Estimates, from a fitted model

For each compound: ML-estimated hardness [GPa]; ML-estimated highest zone-centre phonon frequency [cm⁻¹]; ML-estimated bulk modulus [GPa]; ML-estimated melting point [kelvins]
ZrNiMoC₃, 15.7 850 254 2168
HoCrB₄, 24.9 851 218 2474
Y₆Zn₃Ag₃AsS₁₆, 3.19 383 69 1382
CaGdCsSe₃, 1.56 217 32.5 1687
TmAsSe, 3.12 226 88 1857
RuBi₃, 1.73 179 61 846
Co₂Fe₀.₀₈Cr₀.₉₂Si, 8.8 340 231 1713
Ga₂As₃ (space group P4/mbm, no. 127), 5.5 295 60 1021
Eu₆Sn₆RuS₂₃, 2.50 381 48.0 1241
Pd₀.₂₅Ir₀.₇₅, 1.63 210 300 2173
HfNbYTiZrC₅, 20.5 714 205 2963
Ca₀.₉₃₁Mg₂.₀₆₁Al₀.₀₀₄Ge₀.₀₀₄, 2.03 268 31.8 958
HfCu₆Mo₂, 5.2 274 167 1424
CsSmEuS₃, 1.96 258 39.1 1718
Tm₆WO₁₂, 9.0 797 158 2338
Bi₂In₄Se₉, 1.40 220 33.1 1076
GdRh₃As (space group Pm3̄m, no. 221), 4.24 262 158 1674
CsN₈ (space group P6/mmm, no. 191), 1.15 2248 16.7 481
EuCr14Al2B2O28, 17.5 954 208 2030
LaFeSi₀.₉₄Ge₀.₀₆ (space group P4/nmm, no. 129), 7.9 327 68 1546
Fe₅SiP₂, 9.2 490 174 1516
GdZr₃C, 4.23 442 100 1961
CrOsAu, 4.05 247 220 1865
TaCMoTi, 8.1 645 223 2435
Ta₃N, 11.7 618 264 2677
VSb₂N₅ (space group C2/c, no. 15), 4.22 1118 51 973
Pt₀.₈₂B₀.₀₇Be₀.₀₃Al₁.₀₈ (space group P4/mmm, no. 123), 9.8 494 184 1705
YbPd2 (space group Fd-3m), 3.41 206 133 1671
SrSmCuSe₃, 2.21 192 51 1467
Ni2AgCo, 1.68 273 154 1378
NiS₁₃W₆, 6.8 469 86 1573
La₅Mg₂₄, 1.71 276 38.9 970